Surrogate-model predictions

cubic HoHg (100) on top of cubic GaSb (110); ML-estimated r²SCAN+rVV10 (remark: this method failed a lab check: work of separation); work of separation (WoS): 2.1 J/m2
V (110)/OsO2 (101) interface; ML-estimated r²SCAN+rVV10 (remark: this method has passed no lab check, and failed one on pairs that react); interfacial cleavage energy: 5.8 J/m2
rhombohedral B13C2 (01-12) on top of orthorhombic CdP2 (110); ML-estimated r²SCAN+rVV10 (remark: this method failed a lab check: work of separation); work of separation (WoS): 2.7 J/m2
cubic NdZn (110) on top of cubic YRh2 (110); ML-estimated r²SCAN+rVV10; work of separation (WoS): 3.3 J/m2
cubic YPd3 (100) on top of rhombohedral NiS (02-21); ML-estimated r²SCAN+rVV10; work of separation (WoS): 2.5 J/m2
Ir (001)/HfC (001) interface; ML-estimated r²SCAN+rVV10 (remark: this method has passed no lab check, and failed one on pairs that react); interfacial cleavage energy: 4.1 J/m2
P63/mmc Os(10-11) on Pnma SrCO3(100); ML-estimated r²SCAN+rVV10 (remark: this method failed a lab check: work of separation); work of separation (WoS): 1.1 J/m2
hexagonal Ru (0001) on top of orthorhombic PdGe (111); ML-estimated r²SCAN+rVV10; work of separation (WoS): 3.6 J/m2
Ag (111)/VSi-terminated V3Si (001) interface; ML-estimated r²SCAN+rVV10 (remark: this method has passed no lab check, and failed one on pairs that react); interfacial cleavage energy: 2.6 J/m2
tetragonal Mo5Ge3 (110) on top of cubic TaRuSb (110); ML-estimated r²SCAN+rVV10 (remark: this method failed a lab check: work of separation); work of separation (WoS): 3.3 J/m2
cubic Po (100) on top of tetragonal In (101); ML-estimated r²SCAN+rVV10; work of separation (WoS): 0.7 J/m2
cubic TiC (100) on top of hexagonal Tb (0001); ML-estimated r²SCAN+rVV10; work of separation (WoS): 2.8 J/m2
cubic ZrIr3 (111) on top of trigonal BaMg2Sb2 (0001); ML-estimated r²SCAN+rVV10 (remark: this method failed a lab check: work of separation); work of separation (WoS): 2.1 J/m2
Rh (001)/Zr-terminated SrZrO3 (010) interface; ML-estimated r²SCAN+rVV10 (remark: this method failed a lab check: a work of adhesion's change between two substrates); interfacial cleavage energy: 1.7 J/m2
Au (001)/MoN (0001) interface; ML-estimated r²SCAN+rVV10 (remark: this method has passed no lab check, and failed one on pairs that react); interfacial cleavage energy: 1.9 J/m2
rhombohedral Sb (0001) on top of cubic ZrW2 (100); ML-estimated r²SCAN+rVV10; work of separation (WoS): 2.8 J/m2
tetragonal Pd4S (100) on top of orthorhombic Pd3Te2 (021); ML-estimated r²SCAN+rVV10; work of separation (WoS): 2.5 J/m2
P4/mbm Hf3Ge2(100) on F-43m ZnS(110); ML-estimated r²SCAN+rVV10 (remark: this method failed a lab check: work of separation); work of separation (WoS): 1.9 J/m2
hexagonal CdSe (0001)B on top of orthorhombic LaBO3 (100); ML-estimated r²SCAN+rVV10; work of separation (WoS): 0.7 J/m2
tetragonal Ta2Se (001) on top of hexagonal AuSn (10-11); ML-estimated r²SCAN+rVV10; work of separation (WoS): 0.7 J/m2
cubic Ir3Ge7 (100) on top of cubic ZrW2 (100); ML-estimated r²SCAN+rVV10; work of separation (WoS): 4.1 J/m2
tetragonal CoSn2 (101) on top of cubic MnS (100); ML-estimated r²SCAN+rVV10 (remark: this method failed a lab check: work of separation); work of separation (WoS): 0.6 J/m2
Be(0001) on C-ended W2C(110) (ζ-Fe2N structure); ML-estimated r²SCAN+rVV10 (remark: this method has passed no lab check, and failed one on pairs that react); interfacial cleavage energy: 2.9 J/m2
Zr(0001) on B-ended AlB2(0001) (aluminium diboride structure); ML-estimated r²SCAN+rVV10 (remark: this method has passed no lab check, and failed one on pairs that react); interfacial cleavage energy: 5.2 J/m2